Approximate values from a learned model for known or invented materials (not first-principles results):

When Gd2Ag3SClO7 (P-43m, No. 215) (at 300 K) is calculated with ML-DFT-r2SCAN, the isotopically pure lattice thermal conductivity is 1.2 W/(m K).

When SrCaLaScO6 (Pc, No. 7) is calculated with ML-DFT-r2SCAN, the isotropic average of the lattice thermal conductivity tensor at 300 K without isotopic disorder (phonon Boltzmann equation, r2SCAN meta-GGA) is 2.3 W/(m K).

When Ba9As5P4 (P1, No. 1) (at 300 K) is calculated with ML-DFT-r2SCAN, the isotopically pure lattice thermal conductivity is 1.0 W/(m K).

We ran ML-DFT-r2SCAN on Y6Al2SiSe14 (P3) (at 300 K) and found that its isotopically pure lattice thermal conductivity is 0.9 W/(m K).

When Cd2TaN3 (Cmc21) (at 300 K) is calculated with ML-DFT-r2SCAN, the isotopically pure lattice thermal conductivity is 14 W/(m K).

We ran ML-r²SCAN+U on CoHfF6 (R-3m, No. 166) (at 300 K) and found that its isotopically pure lattice thermal conductivity is 2.8 W/(m K).

We ran ML-DFT-r2SCAN on UO2F2 (Pnma, No. 62) (at 300 K) and found that its isotopically pure lattice thermal conductivity is 2.3 W/(m K).

We ran ML-DFT-r2SCAN on Ra2SnS3F2 (Pnma, No. 62) (at 300 K) and found that its isotopically pure lattice thermal conductivity is 2.0 W/(m K).

We ran ML-r²SCAN+U on Ca4CoSbO8 (Cmmm) (at 300 K) and found that its isotopically pure lattice thermal conductivity is 2.9 W/(m K).

When K2SrTa2O7 (I4/mmm, No. 139) (at 300 K) is calculated with ML-r²SCAN+rVV10, the isotopically pure lattice thermal conductivity is 5 W/(m K).

When CaBiO2(NO3) (Imm2, No. 44) is calculated with ML-r²SCAN+rVV10, the isotropic average of the lattice thermal conductivity tensor at 300 K without isotopic disorder (phonon Boltzmann equation, r2SCAN meta-GGA) is 1.6 W/(m K).

When Ba6NpO8 (Fm-3m, No. 225) (temperature: 300) is calculated with ML-DFT-r2SCAN, the isotropic average of the lattice thermal conductivity tensor at 300 K without isotopic disorder (phonon Boltzmann equation, r2SCAN meta-GGA) is 1.8 W/(m K).